Compound & Space group & Theory & Total (electronic + ionic) dielectric constant \\
\hline
Ba$_{3}$Ga$_{2}$As$_{4}$ & Pnma & ML-r2SCAN and r2SCAN+rVV10 & 19.4 \\
RaCd$_{3}$Cu$_{6}$Sn$_{3}$S$_{13}$ & P4 & ML-r²SCAN & 12.7 \\
barium selenate (BaSeO$_{4}$) & Cmcm & ML-r²SCAN & 7.9 \\
SrIn$_{2}$TiO$_{6}$ & R3 & ML-r²SCAN & 18.5 \\
La$_{5}$InS$_{8}$ & I$\bar{4}$ & ML-r²SCAN & 29.7 \\
TiVO$_{3}$ & R3c & ML-r2SCAN+U and HSE06 & 27.8 \\
YCoW$_{2}$O$_{8}$ & P2 & ML-r2SCAN+U+rVV10 & 20.4 \\
NaAlSeS & I2$_{1}$2$_{1}$2$_{1}$ & ML-r2SCANh & 7.6 \\